Estimated by a model fitted to DFT

Si (110) (Fd-3m) covered by V3Sn (110) (Pm-3n); estimated r²SCAN+rVV10 (remark: this method failed a lab check: work of separation); work of interfacial separation 4.9 J m⁻²
BaMg2As2 (0001) (P-3m1) covered by Li (110) (Im-3m); estimated r²SCAN+rVV10 (remark: this method failed a lab check: work of separation); work of interfacial separation 0.96 J m⁻²
I4/mcm Fe2B(101) on Immm K2PtS2(011); estimated r²SCAN+rVV10 (remark: this method failed a lab check: work of separation); work of interfacial separation 0.67 J m⁻²
HfMo2 (110) (Fd-3m) covered by Ba2Nb5O9 (001) (P4/mmm); estimated r²SCAN+rVV10; work of interfacial separation 2.69 J m⁻²
Ge (100) (Fd-3m) covered by CuAl (10-1) (C2/m); estimated r²SCAN+rVV10 (remark: this method failed a lab check: work of separation); work of interfacial separation 2.41 J m⁻²
LaN (100) (Fm-3m) covered by Nb3Sn (100) (Pm-3n); estimated r²SCAN+rVV10 (remark: this method failed a lab check: work of separation); work of interfacial separation 2.35 J m⁻²
NaScO2 (10-14) (R-3m) covered by Au (110) (Fm-3m); estimated r²SCAN+rVV10 (remark: this method failed a lab check: work of separation); work of interfacial separation 0.78 J m⁻²
Pm-3m VIr3(100) on P63/mmc V2AlC(0001); estimated r²SCAN+rVV10; work of interfacial separation 6.34 J m⁻²